Approximate values from a learned model for possibly hypothetical materials (not calculations)

Task: estimate the ML-r2SCAN+rVV10 with HSE06 band edges result for monolayer PdSe2 on Re(0001) (remark: this method failed a lab check).
Answer: E$_{c}$ − E$_{F}$ at the interface 1.14 eV

Q: What does ML-r2SCAN with HSE06 band edges give for S on O's site in SrCu2O2 in I41/amd (in the growth that favours it most) (remark: further charges may be stable)?
A: The defect formation energy E^f for a mid-gap Fermi level is 2.04 eV.

Q: What does ML-r2SCAN+rVV10 with HSE06 band edges give for a Sr$_{3}$Sn$_{2}$O$_{7}$ (100)/BeTe (110) junction?
A: The valence band discontinuity ΔE$_{v}$ (positive if higher in Sr$_{3}$Sn$_{2}$O$_{7}$) is -2.06 eV.

Q: What does ML-r²SCAN give for the (12-32) surface of Sr2PdSe in R-3m?
A: The specific surface energy is 0.50 J/m2.

Task: estimate the ML-r2SCAN+rVV10 with HSE06 band edges result for a native Al interstitial in calcium aluminum selenide CaAl$_{2}$Se$_{4}$ in P4/nbm (at the allowed chemical potentials that minimize its formation energy) (remark: further charges may be stable).
Answer: defect formation energy E^f for a mid-gap Fermi level 1.89 eV

Q: What does ML-r²SCAN give for Ge$_{3}$Se$_{4}$ in R$\bar{3}$m?
A: The resistivity ρ at 300 K is 79 uOhm cm.

Task: estimate the ML-r²SCAN result for Y3Zn in Pm-3m.
Answer: shear modulus 29.5 GPa

Task: estimate the ML-DD-RSH-CAM result for the O vacancy in K$_{2}$CaP$_{2}$O$_{7}$ in P2$_{1}$/c (remark: further charges may be stable).
Answer: transition level ε(+/0) measured from the VBM 4.59 eV

Q: What does ML-r²SCAN give for the Co-Ni-Pd compound CoNi$_{6}$Pd$_{2}$ in P$\bar{6}$m2?
A: The ΔH$_{f}$ is 0.06 eV atom⁻¹.

Task: estimate the ML model of a dielectric-dependent hybrid + SOC result for the SrGeO$_{3}$/LaAl$_{x}$Ga$_{1-x}$O$_{3}$ (x = 0.25) heterojunction, coherently strained to (001)-oriented YSc$_{0.25}$Lu$_{0.75}$O$_{3}$ (remark: this method failed a lab check).
Answer: conduction band discontinuity ΔE$_{c}$ (positive if higher in LaAl$_{0.25}$Ga$_{0.75}$O$_{3}$) 3.28 eV

Task: estimate the ML-r2SCAN, with HSE06's ε∞ result for ZnZrO3 in R3c.
Answer: static ε$_{r}$ 26.8

Q: What does ML-r2SCAN+rVV10 and HSE06 give for K2Rb3Tl10B5Se15 in P-1?
A: The static ε$_{r}$ is 15.7.